Properties predicted by machine learning for materials that may not exist (not calculations).

According to ML-r²SCAN, a-Si0.75Ca0.19Al0.06O1.043N0.491 (remark: a learned potential made the glass) has a static dielectric constant of 8.

According to ML-r²SCAN, LiSm2PuH6 [No. 14] (at 300 kelvin) has an isotopically pure lattice thermal conductivity of 5 W/(m K).